Estimates for ideal, clean interfaces

According to surrogate r²SCAN+rVV10, Pm-3m SmRh(110) on a Pm-3m ScAl<sub>3</sub>(110) substrate has a work of separation (WoS) of 2.76 J m⁻².

At the surrogate r²SCAN+rVV10 level, R32 Ni3Se2(01-12) on Pm-3n Nb3Sn(110) shows a work of separation (WoS) of 3.44 J m⁻².

According to surrogate r²SCAN+rVV10, Im-3m W(110) on Pca21 ZrO2(100) (remark: this method failed a lab check: work of separation) has a work of separation (WoS) of 2.12 J m⁻².

At the surrogate r²SCAN+rVV10 level, Pm-3m VIr<sub>3</sub>(111) on a Fm-3m MgSe(100) substrate (remark: this method failed a lab check: work of separation) shows a work of separation (WoS) of 1.42 J m⁻².

At the surrogate r²SCAN+rVV10 level, Fd-3m LuIr<sub>2</sub>(100) on a Fm-3m ZrN(100) substrate shows a work of separation (WoS) of 2.93 J m⁻².

At the surrogate r²SCAN+rVV10 level, R-3m Ti<sub>5</sub>Al<sub>2</sub>C<sub>3</sub>(0001) on a P6<sub>3</sub>/mmc PtSb(10-10) substrate shows a work of separation (WoS) of 3.21 J m⁻².

According to surrogate r²SCAN+rVV10, P-3m1 Sc<sub>2</sub>C(0001) on a P4/mbm Mo<sub>3</sub>B<sub>2</sub>(201) substrate has a work of separation (WoS) of 3.66 J m⁻².

At the surrogate r²SCAN+rVV10 level, the Y-terminated aluminium diboride-type YB<sub>2</sub>(11−21)/La(111) interface (remark: this method has passed no lab check, and failed one on pairs that react) shows an interfacial cleavage energy of 1.83 J m⁻².

According to surrogate r²SCAN+rVV10, Fd-3m C(111) on a P6<sub>3</sub>mc GaN(0001)A substrate has a work of separation (WoS) of 1.62 J m⁻².

According to surrogate r²SCAN+rVV10, Fd-3m TiW(111) [bcc (111)] on a Pmmn CuTe(001) substrate has a work of separation (WoS) of 2.46 J m⁻².

According to surrogate r²SCAN+rVV10, Cmcm Nb<sub>2</sub>B<sub>3</sub>(010) on a F-43m BP(110) substrate (remark: this method failed a lab check: work of separation) has a work of separation (WoS) of 3.41 J m⁻².

According to surrogate r²SCAN+rVV10, P6<sub>3</sub>/mcm Ta<sub>5</sub>N<sub>6</sub>(0001) on a P6/mmm SrPd<sub>5</sub>(0001) substrate has a work of separation (WoS) of 3.54 J m⁻².

According to surrogate r²SCAN+rVV10, the orthorhombic perovskite-type YAlO<sub>3</sub>(010)/Ir(111) interface (remark: this method failed a lab check: a work of adhesion's change between two substrates) has an interfacial cleavage energy of 2.21 J m⁻².

At the surrogate r²SCAN+rVV10 level, Cmcm NbB(111) on a P-6m2 MoC(10-10) substrate shows a work of separation (WoS) of 5.09 J m⁻².

At the surrogate r²SCAN+rVV10 level, I4/m Ti5Te4(100) on Fm-3m ScAs(100) shows a work of separation (WoS) of 0.53 J m⁻².

According to surrogate r²SCAN+rVV10, Pm-3m TiTc(111) on an I4/mmm WSi<sub>2</sub>(110) substrate has a work of separation (WoS) of 5.08 J m⁻².